Output of a DFT surrogate (not simulated directly).

ML-DFT (r2SCAN) predicts that largely disordered Sc/a-Al₂O₃, with 4.5 O/nm² at the interface (remark: a learned potential made the glass) has a work per unit area to separate the interface without relaxation of 3.77 J m⁻².